{"formula": "Ag2ZnSnSe2S2", "sg": "C2", "xc": "ML-r2SCAN+rVV10", "remark": "without LO-TO splitting", "top optical phonon [cm⁻¹]": 332}
{"formula": "Al(110)/FeAs2(010)", "xc": "ML-r2SCAN+rVV10 with HSE06 band edges", "remark": "this method failed a lab check", "electron barrier [eV]": 0.4}
{"formula": "junction between CdSe and Zn0.125Cd0.1875Mg0.6875Se on a (001) In0.5625Al0.4375As substrate", "xc": "ML-HSE06 + spin-orbit coupling", "remark": "this method failed a lab check", "electron barrier from the first layer into the second [eV]": 0.9}
{"formula": "ML SnS2 contacted by AuAl2(111)", "xc": "ML-r2SCAN+rVV10", "unrelaxed work of separation [J/m²]": 3.1}
{"formula": "Cs2CN2", "sg": "P21, no. 4", "xc": "ML-DD-r2SCANH with spin-orbit coupling", "estimated band gap [eV]": 5.5}
{"formula": "TlSnBrF2", "sg": "P21/m, no. 11", "xc": "ML-HSE06", "electronic permittivity": 4.1}
{"formula": "Co87B10Hf3 amorphous alloy", "xc": "ML-r2SCAN", "remark": "a learned potential made the glass; the modulus is about 15% above a fully relaxed glass's", "Young's modulus [GPa]": 161}
{"formula": "amorphous SiO2/HfO2 with an oxide layer of 75% Pr and 25% Ga", "xc": "ML-r2SCAN", "remark": "a learned potential made the glass; this method failed a lab check; the HfO2 is largely crystalline", "threshold shift [V]": -0.49}